Estimated by a model fitted to DFT

ML-predicted r2SCAN predicts that Ti_Zr–V_Zr pair in the -4 charge state in ZrO2 in P42/nmc (tetragonal) has a kinetic barrier to long-range diffusion of 3.02 eV. ML-predicted HSE06 gives the Sn_Ge substitutional defect and interstitial Cr side by side in zinc-blende SiGe (an ordered alloy) (remark: shallow levels aren't counted) a ε(+1/0) above the valence band maximum of 0.83 eV. ML-predicted HSE06 gives Cu on the Hf sublattice with Al substituting for Hf as its nearest neighbour in monoclinic HfO2 in P21/c (remark: shallow levels aren't counted) a E(0/-1) − E_VBM of 1.08 eV. ML-estimated HSE06 predicts that Be on La's site next to interstitial O in hexagonal La2O3 has a binding energy, neutral complex from neutral partners of 0.48 eV. estimated r2SCAN predicts that the interstitial Mn atom [0] in hafnon, HfSiO4 has a kinetic barrier to long-range diffusion of 0.55 eV. ML-predicted r2SCAN gives Si_i in the +2 charge state in LiTaO3 (rhombohedral) a diffusion barrier of 1.48 eV. estimated HSE06 gives the nearest-neighbour configuration of a single As atom replacing Ge and substitutional Re on the Ge site in germanium a binding energy (positive if they attract) (As_Ge(+1) + Re_Ge(0) + e⁻ → As_Ge–Re_Ge(0)) of 0.55 eV. surrogate HSE06 gives a complex of a single Ca atom replacing Ga and Zr at a site normally held by Ga at nearest-neighbour separation in wurtzite GaN in P63mc (remark: shallow levels aren't counted) an energy of the +1/0 transition below the conduction band bottom of 3.05 eV. estimated HSE06 gives Be on the Y site paired with a N_i interstitial in cubic Y2O3 in Ia-3 (remark: shallow levels aren't counted) a transition level above valence band (-2/-3) of 4.47 eV. surrogate r2SCAN predicts that vacancy-mediated Fe diffusion in TiO2 in P42/mnm (rutile, on Ti's site, paired with a vacancy of Ti, charge -4) has a kinetic barrier to long-range diffusion of 1.84 eV. surrogate HSE06 gives Se substituting for O next to Cl on the O sublattice in α-Al2O3 a binding energy associated with Cl_O(+1) + Se_O(+2) → Cl_O–Se_O(+3) of -0.1 eV. estimated r2SCAN gives interstitial In [+1] in SiC in F-43m (3C) a migration barrier of 2.02 eV.